Estimated by a model fitted to DFT

ML-predicted r2SCAN+rVV10 gives LiYF4(112) with a Cu3Au(111) overlayer (remark: this method failed a lab check: a work of adhesion's change between two substrates) a separation work of 0.42 J m-2. ML-predicted r2SCAN+rVV10 predicts that LiTaO3(10−10) with a Li(110) overlayer (remark: this method failed a lab check: a work of adhesion's change between two substrates) has a separation work of 1.49 J m-2.